These calculated values have been blurred a little, so none is exact

{"compound": "Hf0.5Zr0.5O2 in hafnia's polar orthorhombic form, with Hf and Zr in alternate (001) planes", "system": "nearest-neighbour configuration of one Si atom in place of a host Hf atom and the H_i defect", "method": "approximate HSE06", "binding energy associated with Si_Hf(0) + H_i(+1) → Si_Hf–H_i(+1) [eV]": 0.99}
{"compound": "baddeleyite-type HfO2", "system": "Ca on Hf's site next to W on Hf's site", "method": "approximate HSE06", "binding energy of the -1 complex [eV]": 0.71}
{"compound": "α-GaN", "system": "Sc occupying one Ga site adjacent to the V_Ga defect", "method": "approximate HSE06", "remark": "Sc_Ga–v_Ga can rearrange into a lower defect", "charge-conserving binding energy for Sc_Ga(0) + v_Ga(+1) → Sc_Ga–v_Ga(+1) [eV]": 0.01}